crystal; symmetry; theory; result
NiSi2/ZnO (000-1) interface; -; ML-r²SCAN; energy per unit interface area -1.37 J/m²
AlFe9Sn; No. 47; ML-r²SCAN; K0 145 GPa